Approximate values from a learned model for known or invented materials.

crystal & method & Schottky barrier height for electrons [eV] \\
\hline
CdF2 (111) (fluorite type) covered by Cu (111) & ML-r2SCAN+rVV10 with HSE06 band edges & 0.60 \\